compound  symmetry  system  functional  remark  result
monoclinic V₄Sb  C2/m  (2 0 1̄) face  ML-r²SCAN  -  WF 4.1 eV
tetragonal ZnGeP₂(110) on a cubic ZnS(110) substrate, fit 2  -  -  ML-r2SCAN+rVV10 with HSE06 band edges  -  valence band step from ZnS to ZnGeP₂ 1.2 eV
film of Sn₄As₃ on ZnO(0001̄)  -  -  ML-r²SCAN  -  specific interface energy γ_i 0.8 J/m²
glassy Ni₅₁P₂₈N₂₁  -  -  ML-r²SCAN  a learned potential made the glass  mass density 5.9 g/cm³
Ca3ZnN  Pm-3m  Ca and Zn on each other's sites, charge: 0  ML-r²SCAN  -  formation energy of a pair of neighbouring anti-site defects 2.3 eV
orthorhombic Hf₂NiAg₂IrAu₂  Pmn2₁  -  ML-r²SCAN  -  Drude plasma energy ħΩ_p 3.6 eV
Fm-3m PbS(110) on P213 RuSi(110)  -  -  ML-r2SCAN+rVV10 with HSE06 band edges  -  valence band step from RuSi to PbS -0.5 eV
BaInNb2N5  P21  -  ML-r²SCAN  -  isotope-pure κ_ph at T = 300 K, averaged over directions (BTE, r2SCAN) 2.9 W m-1 K-1
glassy Ge₅₁Se₂₆As₁₆S₇  -  -  ML-r2SCAN+rVV10  a learned potential made the glass  mass density 4.7 g/cm³
β-In0.5Ga1.5O3/β-Al1.25In0.5Ga0.25O3 on β-Ga2O3(010)  -  -  an ML model of a dielectric-dependent hybrid with spin–orbit coupling  this method failed a lab check  valence band step from β-Al₁.₂₅In₀.₅Ga₀.₂₅O₃ to β-In₀.₅Ga₁.₅O₃ 0.2 eV
orthorhombic LaCoGa₂  Cmcm  -  ML-r²SCAN  -  G 35 GPa
V5TcNi2B6  F222  -  ML-r²SCAN  -  bulk modulus 286 GPa
MnCoTe₄ bilayer  -  -  ML-r2SCAN+rVV10  this method failed a lab check  interfacial work of separation 0.51 J/m²
Ga3HoO6  R-3  -  ML-GW (G0W0 from r2SCAN)  4f levels left out  predicted band gap 5.5 eV
La11Pd4Al9  Cmmm  (100) surface  ML-r²SCAN  -  WF 2.9 eV
trigonal Zn₆Cu₂Ag₃S₁₀  P3₁21  -  ML-vdW-DF-cx  -  predicted band gap 0.0 eV
KBa2RuNb2O9  P2/m  (012) surface  ML-GGA-PBEsol  -  γ_surf 1.1 J/m²
hexagonal Y₂Ag₂Ru₆Au₂O₁₉  P6₃mc  -  ML-r²SCAN  -  predicted band gap 0.0 eV
Ba₀.₅Ca₀.₅Sn₀.₅Ti₀.₅O₃/K₀.₅Na₀.₅Ta₀.₅Sb₀.₅O₃, pseudomorphic on YScO₃(001)  -  -  an ML model of a dielectric-dependent hybrid with spin–orbit coupling  this method failed a lab check  valence band step from K₀.₅Na₀.₅Ta₀.₅Sb₀.₅O₃ to Ba₀.₅Ca₀.₅Sn₀.₅Ti₀.₅O₃ 0.2 eV
glassy Sn₆₇W₂₁C₈O₄ (mass density 2.249 g cm⁻³)  -  -  ML-r2SCAN+rVV10  a learned potential made the glass  per-atom formation energy 0.3 eV atom⁻¹
film of VPd₂ on InGaAs₂(110)  -  -  ML-r2SCAN with HSE06 band edges  this method failed a lab check  φ_Bn 0.0 eV
tetragonal SrLaMgAsO₆  P4₂/mmc  neutral O vacancy defect, O-rich conditions  ML-r²SCAN  -  formation enthalpy 4.5 eV
glassy Se₈₇Sb₁₃  -  -  ML-r2SCAN+D3  a learned potential made the glass  predicted bandgap energy with band tails omitted 1.3 eV
orthorhombic Tl₃In  Cmmm  (5 1 1) face  ML-r²SCAN  -  WF 3.7 eV
orthorhombic CaCd₃O₄F₁₀  Cmmm  -  ML-r²SCAN  -  static dielectric constant ε_0 7
hexagonal TiN (titanium nitride)  P6₃/mmc  N–Ti antisite pair, charge: 0  ML-r²SCAN  -  formation energy of a pair of neighbouring anti-site defects 13.0 eV
triclinic C₅H₁₀N₂S₅  P1̄  -  ML-r2SCAN+rVV10  -  G 6 GPa
β-Al₀.₇₅In₀.₅Ga₀.₇₅O₃/β-Al₀.₂₅In₀.₂₅Ga₁.₅O₃, pseudomorphic on β-Al₁.₅In₀.₅O₃(001)  -  -  an ML model of a dielectric-dependent hybrid with spin–orbit coupling  this method failed a lab check  valence band step from β-Al₀.₂₅In₀.₂₅Ga₁.₅O₃ to β-Al₀.₇₅In₀.₅Ga₀.₇₅O₃ 0.1 eV
triclinic Rb₃Tl₃Ru₄Cl₁₈  P1̄  -  ML-r2SCAN and r2SCAN+rVV10  -  static dielectric constant ε_0 9
monoclinic Pd₈SnTe₂  C2/m  -  ML-HSE  -  predicted band gap 0.0 eV
amorphous La55Ta38Al7 oxide  -  -  ML-r2SCAN with HSE06's shift  a learned potential made the glass; this method failed a lab check  predicted optical band gap (Tauc) 5.2 eV
cubic CdCr₂Se₄ (cadmium chromium selenide)  Fd3̄m  -  ML-PBEsol+U  -  ε_∞ 11